Neural-network predictions (not simulated directly):

We ran ML-r2SCAN meta-GGA on a neutral vacancy on the silver sublattice in TaAg₃Se₄ (P4̄3m, cubic) (μ_Ag at the Ag-rich limit) and found that its defect formation energy is 0.83 eV.
When ordered Sn₀.₅Si₀.₅F₃ (Fm3̄m, cubic) is calculated with ML-r2SCAN meta-GGA, the hole mass is 1.54 m_e.
When a neutral N vacancy in BaMnTaN3 (P21/c) (N-rich) is calculated with ML-r²SCAN+rVV10, the defect formation energy is 3.32 eV.
When Sr3ScRhO6 (R-3c) is calculated with ML-HSE06 hybrid DFT, the electronic permittivity is 4.17.
We ran ML-r²SCAN+rVV10 on Sr₂K₃Cl₇ (I4/mmm, tetragonal) and found that its shear modulus is 8.7 GPa.
When YAl3Ga16NiIr3 (C2) is calculated with ML-r2SCAN meta-GGA, the phonon-limited resistivity at 300 K is 50 μΩ cm.
We ran ML-r²SCAN+U on V₄AlFe₃O₁₆ (C2, monoclinic) and found that its mean electron mass is 11.7 m_e.
When Al₂IrMn(102) (P4/mmm, tetragonal) is calculated with ML-RPBE, the adsorption energy of N by RPBE is -0.53 eV.
When Ir₃ScHf₈N₄(110) (Imm2, orthorhombic) is calculated with ML-RPBE, the adsorption energy of H by RPBE is -0.87 eV.
When 1L Sb₂Te₃ on a Ru(101̄0) electrode is calculated with ML-r²SCAN+rVV10 with HSE06 band edges (remark: this method failed a lab check), the electron barrier is -0.13 eV.
When Ni3PtIr4 (R3) is calculated with ML-r2SCAN meta-GGA, the phonon-limited resistivity at 300 K is 36.2 μΩ cm.
We ran ML-r2SCAN meta-GGA on Au₂Ir₅Fe₁₀Hf₃ (P4₂/mmc, tetragonal) and found that its bulk modulus is 196 GPa.